Surrogate-model predictions

compound & space group & system & theory & migration barrier [eV] \\
\hline
Si2N2O & Cmc2_1 & Pt_{i} migration, orthorhombic, q=+1 & estimated hybrid DFT (HSE06) & 0.65 \\
SiC & P6_3mc & In_{i} migration, 4H, q=0 & ML-DFT (r2SCAN) & 2 \\
Ga2O3 & C2/m & Te–vacancy pair moving on the O sublattice, β-phase, q=+2 & surrogate DFT (r2SCAN) & 2.82 \\
ZnO & P63mc & Fe migration by the interstitial mechanism, wurtzite, charge +2 & ML-predicted DFT (r2SCAN) & 0.84 \\
GeO2 & P42/mnm & Cr migration by the interstitial mechanism, rutile, charge +3 & ML-DFT (r2SCAN) & 1.74 \\
Al2O3 & R-3c & Si migration by the vacancy mechanism, corundum, on O's site, paired with a vacancy of O, charge -2 & estimated DFT (r2SCAN) & 5 \\
Y3Al5O12 & Ia-3d & Te–vacancy pair moving on the O sublattice, garnet, q=+2 & ML-hybrid DFT (HSE06) & 2.73 \\
CaF2 & Fm-3m & Hf_{i} migration, fluorite-type, q=+1 & surrogate DFT (r2SCAN) & 2.01 \\